| compound | space group | theory | remark | estimated bandgap energy [eV] |
|---|---|---|---|---|
| B₉N₉Sb₆Si₂Te₆Y₂ | P3 | ML-HSE06 | - | 0.72 |
| CaGe₄O₉ | C2 | ML-DD-r2SCANH with spin-orbit coupling | - | 6.78 |
| CdGe₂MgP₄ | Cm | an ML model of an optimally tuned hybrid with spin-orbit coupling | - | 1.31 |
| AgAlSnS4 | P4322 | ML-HSE06 | - | 1.80 |
| BaSnTe₄Tl₂ | Ama2 | ML-HSE06 | - | 1.19 |
| CsPtO2 | Cmcm | ML-HSE06 | - | 1.51 |
| Al₂MoO₁₀Se₂ | Pnma | ML-HSE06 | - | 4.89 |
| BaSrNdSbO6 | F-43m | ML-HSE06 | 4f levels left out | 5.52 |
| AlGa₇Gd₂₄O₄₈ | Cm | ML-HSE06 | - | 5.18 |
| C₄HfZr₄ | C2/c | ML-HSE06 | - | 0.00 |
| DyNaO₈Ti₂V | P2₁/m | ML-HSE06 | 4f levels left out | 2.52 |
| Nb₇O₄₀PtTa₇W | Cm | ML-HSE06 | - | 3.04 |
| Cd₃HgMg₂S₆ | Pbca | ML-DD-RSH-CAM with spin-orbit coupling | - | 3.15 |
| Mo₂Ni₅Pt | Pbam | ML-HSE06 | - | 0.00 |
| Al₁₂As₅B₈Sb₁₅ | Pm | ML-HSE06 | - | 1.08 |
| Be₃SnTe₄ | Pm | ML-HSE06 | - | 0.77 |
| Tl2Cu2Zr3S8 | C2/m | ML-HSE06 | - | 1.47 |
| As₂Nb₄Rb₆Se₁₁Sn₁₁ | Cc | ML-HSE06 | - | 1.03 |
| As₂GdKS₆ | P-1 | ML-HSE06 | - | 2.85 |
| Cl₆SrTh | Pmma | ML-HSE06 | - | 5.01 |
| NbO₅Se | P1 | ML-HSE06 | - | 4.15 |
| Cl₅In₂Li₅O₁₂Si₂Sm₆ | C2/m | ML-HSE06 | 4f levels left out | 2.31 |
| C₄PtRu₄Zn | P4₂/mcm | ML-HSE06 | - | 0.00 |
| C₁₇H₁₄BrNO₂ | P-1 | ML-HSE06 | - | 3.49 |